Output of a DFT surrogate (not first-principles results)

Compound  Space group  Theory  Interband ε2 at 1.25 eV
Al6Sc5La  Immm, No. 71  ML-r2SCAN  35.7
SrMgLa2Ru  P4/mmm  ML-r2SCAN  23.9
VTi3N2  Cmcm, No. 63  ML-r2SCAN  24.7
PtScCa2Ba  P4/mmm, No. 123  ML-r2SCAN  20.0
Zn5Au3Sr2  Ibam, No. 72  ML-r2SCAN  30.2
FeRh4  R-3m  ML-r2SCAN  59.5
AuZn2Mg8  Immm, No. 71  ML-r2SCAN  35.7
RhNi6Cr2  C2/m, No. 12  ML-r2SCAN  52.5
Ir5AlSc4  P4/mmm, No. 123  ML-r2SCAN  39.2
IrMnHf2  Fm-3m, No. 225  ML-r2SCAN  21.8
AgPd2Y2  P4/mbm, No. 127  ML-r2SCAN  23.3
AlPtY4  F-43m, No. 216  ML-r2SCAN  25.5
MgAu4  Immm, No. 71  ML-r2SCAN  17.6
Mg2Al4Ga3Pd6  P3m1  ML-r2SCAN  17.0
MnTi3S2  P4/mmm, No. 123  ML-r2SCAN  28.8
Ge12Te8As11Pd2Au3  R3m  ML-r²SCAN+rVV10  19.2
Zn3TaAl2  R-3m, No. 166  ML-r2SCAN  21.5
La8AgIn2  Immm  ML-r2SCAN  39.4
Tm2CoCuC  P4/mmm  ML-r2SCAN  18.2
CaBa2Zn4In  I4mm  ML-r2SCAN  26.3
Ga2In5Sn5  C2/m, No. 12  ML-r2SCAN  57.2
Pt6HfSc  Fm-3m, No. 225  ML-r2SCAN  17.4
Pt6PdSr3B2  R-3m, No. 166  ML-r2SCAN  37.3
GaNi2Mg3  Fd-3m, No. 227  ML-r2SCAN  33.0